* F-43m BN(111)B on P6/mmm YGa2(11-20), fit 2: ML-r2SCAN+rVV10 (remark: this method failed a lab check) work of separation 2.3 J/m²
* (102) ordered Ba0.5Sr0.5AgMn2 surface (P4/mmm): ML-r2SCAN vacuum work function 3.0 eV